Pr9Dy9InPt6Au2 [P-62m, #189] | ML-DFT-r2SCAN | bulk modulus: 67 GPa
UVS3 [R-3c, #167] | ML-DFT-r2SCAN | bulk modulus: 89 GPa
In8Cu2Si4TePd3 [Pm] | ML-DFT-r2SCAN | bulk modulus: 72 GPa
V2RhPd6 [C2/m, #12] | ML-DFT-r2SCAN | bulk modulus: 188 GPa
ZnCdMgO3 [C2/m] | ML-DFT-r2SCAN | bulk modulus: 145 GPa
ordered Cs0.5Rb0.5Mo2O6 [Immm, #71] | ML-DFT-r2SCAN | bulk modulus: 65 GPa
HBO2 [P2_1/c, #14] | ML-DFT-r2SCAN | bulk modulus: 22 GPa
ZnSbCl7 [R3m, #160] | ML-r2SCAN+rVV10 | bulk modulus: 12 GPa